# Surrogate-model predictions

According to ML-r²SCAN, Na4Cu2S3 in No. 88 (at 300 kelvin) has an isotopically pure lattice thermal conductivity of 1.32 W/mK.

At the ML-r²SCAN level, Mg4In2O6(O2) in Cm shows a κ_L (avg., isotopically pure, 300 K, r2SCAN-BTE) of 8.6 W/mK.

At the ML-r²SCAN level, NaBa4Ru3O12 in No. 186 (at 300 kelvin) shows an isotopically pure lattice thermal conductivity of 2.07 W/mK.

At the ML-r²SCAN level, LiPN2 in I-42d (at 300 K) shows an isotopically pure lattice thermal conductivity of 47 W/mK.

According to ML-r2SCAN+rVV10, Ba5O2P6 in No. 55 has a κ_L (avg., isotopically pure, 300 K, r2SCAN-BTE) of 1.67 W/mK.

At the ML-r2SCAN+rVV10 level, ScIn7Sn2S8 in R3m shows a κ_L (avg., isotopically pure, 300 K, r2SCAN-BTE) of 1.20 W/mK.

According to ML-r²SCAN, KDyS2 in No. 166 has a κ_L (avg., isotopically pure, 300 K, r2SCAN-BTE) of 4.9 W/mK.

According to ML-r2SCAN+rVV10, Cd2AuGaSe4 in No. 144 (temperature: 300) has a κ_L (avg., isotopically pure, 300 K, r2SCAN-BTE) of 0.40 W/mK.

According to ML-r2SCAN+U, Mn2FeTa6O18 in No. 12 (at 300 kelvin) has an isotopically pure lattice thermal conductivity of 4.0 W/mK.

At the ML-r²SCAN level, LiZnGaGeP2S2 in No. 81 shows a κ_L (avg., isotopically pure, 300 K, r2SCAN-BTE) of 19.4 W/mK.

According to ML-r²SCAN, YZnPO in No. 129 has a κ_L (avg., isotopically pure, 300 K, r2SCAN-BTE) of 7.8 W/mK.

According to ML-r²SCAN, Be3Te2Se in No. 9 has a κ_L (avg., isotopically pure, 300 K, r2SCAN-BTE) of 50 W/mK.

At the ML-r²SCAN level, VCd2BS4 in No. 82 shows a κ_L (avg., isotopically pure, 300 K, r2SCAN-BTE) of 3.7 W/mK.

According to ML-r²SCAN, SrCaSe2 in P63/mmc (at 300 K) has an isotopically pure lattice thermal conductivity of 7.0 W/mK.

According to ML-r2SCAN+rVV10, Ra2ZrS4 in No. 139 has a κ_L (avg., isotopically pure, 300 K, r2SCAN-BTE) of 2.00 W/mK.

At the ML-r²SCAN level, Ba2YLi5S6 in No. 12 (at 300 kelvin) shows an isotopically pure lattice thermal conductivity of 2.71 W/mK.